These calculated values have been blurred a little, so none is exact

Calculations on the nearest-neighbour pair of substitutional Ca on the Hf site and one Al atom in place of a host Hf atom in monoclinic HfO2 with approximate HSE06 (remark: the host may rearrange around Al_Hf–Ca_Hf(0); the host may rearrange around Al_Hf–Ca_Hf(-1)) yield a position of the 0/-1 level above the VBM of 1.01 eV.